## TaW$_2$RuB$_3$ (112) [Cmcm, #63]
ML-DFT-r2SCAN results
surface energy: 2.97 J/m²

## TlCoF$_4$ [Ima2, #46]
ML-DFT-HSE06 results
predicted band gap: 3.14 eV

## Pd$_4$CuTe [Cmcm, #63]
ML-DFT-r2SCAN results
predicted band gap: 0.00 eV

## LiZn2F6 [P42/mnm]
ML-r2SCAN+U results
shear modulus: 31.9 GPa

## HfSn2O6 [C2/c]
ML-r2SCAN+rVV10 results
shear modulus: 54 GPa

## Ba$_5$V$_5$Cd$_5$P$_5$O$_{28}$ [P1, #1]
ML-r2SCAN+U results
mean electron mass: 0.69 electron masses

## ordered BeSe$_{0.5}$S$_{0.5}$ [P$\bar{4}$2c, #112]
ML-HSE06 + spin-orbit coupling results
mean electron mass: 0.38 electron masses

## a-H$_{77}$B$_{21}$Zr$_2$
ML-DFT-r2SCAN results
remark: a learned potential made the glass
density: 3.63 g/cm³

## In$_{0.1875}$Ga$_{0.8125}$As$_{0.25}$Sb$_{0.75}$–In$_{0.375}$Al$_{0.625}$As$_{0.4375}$Sb$_{0.5625}$ heterointerface (substrate: GaSb(001))
ML-HSE06 + spin-orbit coupling results
remark: this method failed a lab check
hole barrier from the first layer into the second: 0.40 eV

## magnesium germanium arsenide (MgGeAs$_2$) [Pna2$_1$, #33], Mg vacancy diffusion, ion charge: 3, path: the easiest
ML-HSE06 on a learned potential's paths results
migration barrier: 0.67 eV

## Sr$_3$SnTe$_4$ [P4, #75]
ML-r2SCAN+rVV10 results
hole mass: 0.40 m_e

## B1 LiH(100)/B1 ThSe(100)
ML-r2SCAN+rVV10 results
remark: this method failed a lab check
work of separation: 0.62 J/m²